# Values estimated by a neural network for real and hypothetical materials (not calculations)

With ML-r2SCAN+U, we obtain for monoclinic MnTa3O8 (space group Cm) an elastic constant (C12) of 118 GPa.

Calculations on cubic MgCoRuSn (space group F-43m) with ML-r²SCAN yield an elastic constant (C12) of 86 GPa.

Calculations on rhombohedral Ni5Ga4Sb (space group R-3m) with ML-r²SCAN yield an elastic constant (C12) of 139 GPa.

With ML-r²SCAN, we obtain for IrRu3Ni4 (space group I4/mmm) an elastic constant (C12) of 215 GPa.

Calculations on tetragonal Ca4Zr3Fe3Si2Au3 (space group I-4m2) with ML-r²SCAN yield an elastic constant (C12) of 54 GPa.

With ML-r2SCAN+rVV10, we obtain for BaCa16ZnSn6Sb20 (space group P-1) an elastic constant (C12) of 24 GPa.

With ML-r²SCAN, we obtain for tetragonal Ca16La6Mg8MnRu2 (space group P4/mmm) an elastic constant (C12) of 18 GPa.

With ML-r²SCAN, we obtain for tetragonal Y5Sc6InSn9 (space group P4/mmm) an elastic constant (C12) of 52 GPa.

Calculations on monoclinic Co4PtO8 (space group C2/m) with ML-r²SCAN yield an elastic constant (C12) of 107 GPa.

Calculations on K2NaSr3AsP2 (space group Cc) with ML-r2SCAN+rVV10 and r2SCAN yield an elastic constant (C12) of 19 GPa.

Calculations on monoclinic Er5Re2O12 (space group C2/m) with ML-r²SCAN yield an elastic constant (C12) of 112 GPa.

With ML-r2SCAN+rVV10, we obtain for trigonal Sn5Se7 (space group P-3m1) an elastic constant (C12) of 34 GPa.